## Cu(111) on a GaPO4(01−12) substrate
ML-r2SCAN+rVV10 results
remark: this method failed a lab check
W_sep: 0.87 J/m2

## Bi(0001) on a LiTaO3(10−10) substrate
ML-r2SCAN+rVV10 results
remark: this method failed a lab check
W_sep: 0.30 J/m2

## Pb(111) on a ZnTiO3(0001) substrate
ML-r2SCAN+rVV10 results
remark: this method failed a lab check
W_sep: 0.66 J/m2

## AgMg(110) on a LaScO3(010) substrate
ML-r2SCAN+rVV10 results
remark: this method failed a lab check
W_sep: 1.56 J/m2